HfV2Al4 in I4/mmm by ML-r2SCAN => plasma frequency 1.8 eV
Na2LiCaCuMo3O12 in Ibca, (110)-oriented surface, from the bulk band edges by ML-r2SCAN => ionization potential (IP) 4.8 eV
KTlGa2Te3 in C2/m, vacancy on the tellurium sublattice, at the chemical potential limit most favorable to the defect by ML-r2SCAN with HSE06 band edges (remark: further charges may be stable) => energy of defect formation with the Fermi level at the gap centre 1.4 eV
amorphous Ba63Au24Al13 oxynitride with 7% N by ML-r2SCAN+rVV10 (remark: a learned potential made the glass) => modulus of elasticity in tension 42 GPa